Compound & Symmetry & Method & Result \\
\hline
WRhPd & Cmcm, #63 & ML-r²SCAN & bare conduction-electron plasma energy E_p 5.7 eV \\
samarium orthophosphate (SmPO4) & I41/amd, #141 & ML-r²SCAN & polaronic electron mass 3.5 m₀ \\
KMgRhF6 & Imma, #74 & ML-r²SCAN & cohesive energy per atom 4.3 eV per atom \\
Ca5Pt2Al & I4/mcm, #140 & ML-r²SCAN & ε_2^inter(2 eV) 13 \\